Values estimated by a neural network (not calculations)

Sc2Sb/ZnO (0001) stack; ML-r²SCAN with HSE06 band edges (remark: this method failed a lab check); n-type barrier height: -0.45 eV
glassy In2O3-SnO2-GeO2 (molar ratio 25:46.2:28.7); ML-r²SCAN+rVV10 (remark: a learned potential made the glass); ρ: 6.24 g/cm3
glassy Te64As26Se10; ML-r²SCAN+D3 (remark: a learned potential made the glass); estimated bandgap without tail states: 0.99 eV
Na3ZrNbSi3O12 [Cc]; ML-hybrid DFT (HSE06); ε∞: 2.97